Machine-learning estimates (not first-principles results).

crystal, symmetry, method, result
BaAgScSe₂O, Cmcm, ML-DFT-r2SCAN, electron polaron stabilization energy 69 meV
Mg(NH₃)(BH₄)₂(100) slab, Pnma, ML-DFT-r2SCAN, mean in-plane tensile surface stress 0.09 N/m